Surrogate-model predictions

ML-HSE06 run on monoclinic HfO2, Mo_Hf substitution next to a W atom occupying a Hf site finished: pair binding energy at total charge +1 = 0.11 eV
ML-estimated HSE06 run on 4H-SiC, nearest-neighbor pair of a Sb atom occupying a C site and Ag at a C site finished: binding energy of the neutral pair = 2.66 eV